Approximate values from a learned model (not calculations)

Task: estimate the ML-HSE result for Ra2Ga2O5 in Pnma.
Answer: estimated band gap 3.96 eV

Q: What does an ML model of an optimally tuned hybrid with spin-orbit coupling give for Li9SrMo5ReO24 in P1?
A: The estimated band gap is 6.55 eV.

Q: What does ML-HSE give for NbMnAuGa in I-4m2?
A: The estimated band gap is 0.00 eV.

Task: estimate the ML-HSE result for AsCuMo2Ga4O16 in P2/c.
Answer: estimated band gap 1.86 eV

Task: estimate the ML-HSE result for KSr3TeIrO8 in P-31m.
Answer: estimated band gap 2.57 eV

Task: estimate the ML-HSE result for K3LuBi4Sb2O12 in P2.
Answer: estimated band gap 2.27 eV

Q: What does ML-HSE give for ZnNa2SiO4 in Pmn21?
A: The estimated band gap is 4.95 eV.

Q: What does ML-HSE give for CsMg2BSb3O11(OH) in P-1?
A: The estimated band gap is 4.29 eV.

Q: What does ML-HSE give for La4Mo5TcO18 in P-3?
A: The estimated band gap is 1.30 eV.

Q: What does ML-HSE give for NiCd7O8 in P-6m2?
A: The estimated band gap is 0.68 eV.

Task: estimate the ML-DD-r2SCANH with spin-orbit coupling result for Rb3Cu7O5 in P-62c.
Answer: estimated band gap 3.20 eV

Q: What does ML-HSE give for AgAsO2 in Pbca?
A: The estimated band gap is 3.37 eV.